Machine-learning estimates, not calculations

Formula  Space group  Case  Method  Result
HfSiO4  I41/amd  S on O's site next to Zn on Hf's site  estimated HSE06 hybrid DFT  binding energy (positive if they attract) (between neutral defects) 3.97 eV
α-quartz SiO2  P3221  Cd on Si's site next to Mg on Si's site  ML-estimated HSE06 hybrid DFT  binding energy (positive if they attract) (Fermi level at the conduction band's bottom) -2.59 eV
4H-silicon carbide  -  defect pair of Si-site Bi and C-site Te (BiSi–TeC)  ML-estimated HSE06 hybrid DFT  binding energy (positive if they attract) (Bi_Si(+1) + Te_C(+2) → Bi_Si–Te_C(+3)) -1.16 eV
hafnia  Pca2_1, orthorhombic  defect pair of a Hf vacancy defect and an interstitial Ni atom (v_Hf–Ni_i)  ML-predicted HSE06 hybrid DFT  binding energy (positive if they attract) (between neutral defects) 6.15 eV
aluminum nitride  -  defect pair of Al-site Lu and an Al vacancy defect (LuAl–VAl)  ML-predicted HSE06 hybrid DFT  binding energy (positive if they attract) (Lu_Al(0) + v_Al(0) → Lu_Al–v_Al(0)) 0.24 eV
tetragonal rutile stannic oxide  -  defect pair of an interstitial Be atom and an interstitial Na atom (Be_i–Na_i)  surrogate HSE06 hybrid DFT  binding energy (positive if they attract) (between neutral defects) -0.29 eV
IGZO  P2/m, monoclinic  defect pair of In-site Ca and In-site Sc (CaIn–ScIn), alloy in an ordered configuration  ML-estimated HSE06 hybrid DFT  binding energy (positive if they attract) (Ca_In(-1) + Sc_In(0) → Ca_In–Sc_In(-1)) 0.06 eV
silicon  -  defect pair of an interstitial Na atom and a native Si interstitial (Na_i–Si_i)  ML-estimated HSE06 hybrid DFT  binding energy (positive if they attract) (Na_i(+1) + Si_i(-1) → Na_i–Si_i(0)) 1.01 eV